amorphous Sn81Cr19 oxide by ML-r²SCAN with HSE06's shift (remark: a learned potential made the glass; this method failed a lab check) -> estimated Tauc gap 2.82 eV
amorphous silicon zinc boron oxynitride (Si0.55Zn0.28B0.17O1.336N0.2) by ML-r²SCAN with HSE06's shift (remark: a learned potential made the glass; this method failed a lab check) -> estimated Tauc gap 4.78 eV
a-S0.42Ge0.41Se0.17 by ML-r²SCAN with HSE06's shift (remark: a learned potential made the glass; this method failed a lab check) -> estimated Tauc gap 1.59 eV
amorphous C61Zn39 oxide by ML-r²SCAN with HSE06's shift (remark: a learned potential made the glass; this method failed a lab check) -> estimated Tauc gap 5.14 eV
amorphous silicon boron oxynitride (Si0.54B0.46O0.545N0.817) by ML-r²SCAN with HSE06's shift (remark: a learned potential made the glass; this method failed a lab check) -> estimated Tauc gap 4.75 eV
a-Sn0.6Si0.26Zn0.11Hf0.03O1.89 by ML-r²SCAN with HSE06's shift (remark: a learned potential made the glass; this method failed a lab check) -> estimated Tauc gap 2.95 eV
amorphous barium aluminum boron oxynitride (Ba0.51Al0.31B0.18O0.547N0.466) by ML-r²SCAN with HSE06's shift (remark: a learned potential made the glass; this method failed a lab check) -> estimated Tauc gap 3.09 eV
amorphous Si81Ni16Te3 oxide by ML-r²SCAN with HSE06's shift (remark: a learned potential made the glass; this method failed a lab check) -> estimated Tauc gap 5.41 eV
a-Se0.73Sb0.19As0.08 by ML-r²SCAN with HSE06's shift (remark: a learned potential made the glass; this method failed a lab check) -> estimated Tauc gap 1.28 eV
a-As0.47S0.45Ge0.08 by ML-r²SCAN with HSE06's shift (remark: a learned potential made the glass; this method failed a lab check) -> estimated Tauc gap 1.69 eV
amorphous Ge32As19La31S18 by ML-r²SCAN with HSE06's shift (remark: a learned potential made the glass; this method failed a lab check) -> estimated Tauc gap 1.64 eV
a-S0.49Ge0.24Si0.19Te0.08 by ML-r²SCAN with HSE06's shift (remark: a learned potential made the glass; this method failed a lab check) -> estimated Tauc gap 1.46 eV
amorphous hafnium lanthanum oxynitride (Hf0.74La0.26O0.575N0.863) by ML-r²SCAN with HSE06's shift (remark: a learned potential made the glass; this method failed a lab check) -> estimated Tauc gap 3.02 eV
amorphous silicon aluminum boron oxynitride (Si0.58Al0.23B0.19O0.297N0.995) by ML-r²SCAN with HSE06's shift (remark: a learned potential made the glass; this method failed a lab check) -> estimated Tauc gap 4.66 eV
a-S0.44Te0.39Ta0.17 by ML-r²SCAN with HSE06's shift (remark: a learned potential made the glass; this method failed a lab check) -> estimated Tauc gap 0.98 eV
amorphous Hf36Sb25Se11S28 by ML-r²SCAN with HSE06's shift (remark: a learned potential made the glass; this method failed a lab check) -> estimated Tauc gap 1.77 eV